{"compound": "Zr9Bi4CO3", "space_group": "Cmcm, #63", "method": "ML-r²SCAN", "shear modulus [GPa]": 42.7}
{"compound": "SrPtAg", "space_group": "P-4", "method": "ML-r²SCAN", "shear modulus [GPa]": 27.0}
{"compound": "LaSc2Ir2", "space_group": "P21212", "method": "ML-r²SCAN", "shear modulus [GPa]": 26.0}
{"compound": "RbTl3Ca8CoTa9NbSbO39", "space_group": "P1, #1", "method": "ML-r2SCAN+U", "shear modulus [GPa]": 41.8}
{"compound": "V2Mn2Co2GeSi4", "space_group": "Ibam, #72", "method": "ML-r²SCAN", "shear modulus [GPa]": 107}
{"compound": "RuAl2Sn4", "space_group": "P2/m, #10", "method": "ML-r²SCAN", "shear modulus [GPa]": 31.4}
{"compound": "CaRh6Ga4", "space_group": "P-6m2, #187", "method": "ML-r²SCAN", "shear modulus [GPa]": 58}
{"compound": "Ti8IrPd3", "space_group": "P4/mmm, #123", "method": "ML-LDA", "shear modulus [GPa]": 73}
{"compound": "La3Mg12ZnGa7", "space_group": "Fm-3m, #225", "method": "ML-r²SCAN", "shear modulus [GPa]": 36.5}
{"compound": "Au2ZnAl", "space_group": "I4/mmm", "method": "ML-r2SCAN+rVV10", "shear modulus [GPa]": 24.7}
{"compound": "Zn5Al32Ge4", "space_group": "P4mm", "method": "ML-r2SCAN+rVV10", "shear modulus [GPa]": 37.5}
{"compound": "MgAlClO6", "space_group": "P4_2nm, #102", "method": "ML-r2SCAN+rVV10", "shear modulus [GPa]": 113}